{"compound": "K2Ga2As2O", "space_group": "C2/m", "system": "at 300 K", "method": "ML-r2SCAN+U", "median lifetime (heat carriers) [ps]": 9.9}